| Formula | Symmetry | Case | Theory | Remark | Result |
|---|---|---|---|---|---|
| titanium niobium vanadium oxide Ti4NbV3O14 | #6 | at 300 K | ML-r2SCAN+U | - | monoisotopic lattice thermal conductivity 6 W/m-K |
| intermetallic Hf2MoAl3 | #166 | (01-18)-oriented surface | ML-DFT-r2SCAN | - | E_vac − E_F 4.1 eV |
| CoP6Se21Sr6V | #40 | - | ML-DD-r2SCANH with spin-orbit coupling | - | estimated electronic band gap 2.1 eV |
| As3Ni2Te2U2Y5 | #47 | (011)-oriented surface | ML-DFT-r2SCAN | - | E_vac − E_F 3.3 eV |
| 1L-Sb2Te3 supported on Ca2N | - | - | ML-r2SCAN+rVV10 with HSE06 band edges | this method failed a lab check | barrier height Φ_Bn -0.3 eV |
| Si0.6875Ge0.3125/Si0.03125Ge0.96875 interface, coherently strained to (001)-oriented Si | - | - | ML-HSE06 + spin-orbit coupling | this method failed a lab check | VBO (first layer relative to the second layer) -0.7 eV |
| chromium manganese boride CrMnB4 | #191 | (10-10)-oriented surface | ML-DFT-r2SCAN | - | adsorption energy of H2O calculated with the r²SCAN functional -0.8 eV |
| 4H-SiC(000-1) contacted by Mg2Y | - | - | ML-r2SCAN with HSE06 band edges | this method failed a lab check | barrier height Φ_Bn 1.7 eV |
| cubic TiCoSb(100) with a hexagonal MnTe(0001) overlayer | - | - | ML-r2SCAN+rVV10 | this method failed a lab check | interfacial work of separation 1.6 J/m^2 |
| amorphous C70Ta16Fe9Nb5 oxide | - | - | ML-DFT-r2SCAN | a learned potential made the glass | ε_s 8 |
| ordered Cd0.25Zn0.75Te | #121 | (001)-oriented surface | ML-DFT-r2SCAN | - | surface formation energy 0.4 J/m^2 |
| amorphous La21.8Si8.8Al7.6O61.8 | - | - | ML-DFT-HSE06 | a learned potential made the glass | estimated E_gap (incl. tail states) 5.4 eV |
| Rb2Zr(BO3)2 | R-3m | neutral O vacancy, O-rich | ML-DFT-r2SCAN | - | energy of formation 6.7 eV |
| CuO11Pb3SbWZr | #14 | - | ML-HSE06, on the structure from r2SCAN | - | high-frequency dielectric constant (HSE06) 5.3 |
| zincblende MgTe | - | Li_Mg | ML-r2SCAN+rVV10 with HSE06 band edges | further charges may be stable | (-/0) CTL above the VBM 0.8 eV |
| orthorhombic SrBi2Ta2O9(100) with a hexagonal YSi2(10-11) overlayer | - | - | ML-r2SCAN+rVV10 | this method failed a lab check | interfacial work of separation 1.9 J/m^2 |
| CdS0.8125Te0.1875/In0.5625Al0.4375As0.9375P0.0625 interface, coherently strained to (110)-oriented Cd0.0625Mg0.9375Se | - | - | ML-HSE06 + spin-orbit coupling | this method failed a lab check | VBO (first layer relative to the second layer) -0.7 eV |
| intermetallic MgTa5Ru6 | #71 | (121)-oriented surface | ML-RPBE | - | RPBE-calculated carbon adsorption energy ΔE_C* 1.4 eV |
| BeGe5In2S5Se4 | #69 | - | ML-DFT-r2SCAN | - | modulus of rigidity (G) 23 GPa |
| 1L-ZrSe2 supported on TiC(100) | - | - | ML-r2SCAN+rVV10 | - | work of adhesion W_adh for rigid separation 0.5 J/m^2 |
| yttrium nickel phosphide Y2Ni12P7 | #174 | - | ML-DFT-r2SCAN | - | free-carrier plasma frequency 1.9 eV |
| amorphous P52Al36Mg12 oxynitride with 30% N | - | - | ML-DFT-r2SCAN | a learned potential made the glass | ε_s 7.0 |
| amorphous Al17.5B10.2Si10.2O62 | - | - | ML-r2SCAN+rVV10 | a learned potential made the glass | mass density (ρ) 2.5 g/cc |
| amorphous 94.7SiO₂-5.3Ta₂O₅ (mol%) | - | - | ML-DFT-HSE06 | a learned potential made the glass | estimated E_gap (incl. tail states) 5.9 eV |